Crystal & Symmetry & System & Functional & Result \\
\hline
Cd8Se7S & P1 & at 300 K & ML-r2SCAN & isotopically pure lattice thermal conductivity 4.9 W/(m K) \\
Rh3Sc2Al3O12 & R3 & temperature: 300 & ML-r2SCAN & mean lattice thermal conductivity with one isotope of each element at 300 K by the Boltzmann equation in r2SCAN 16.9 W/(m K) \\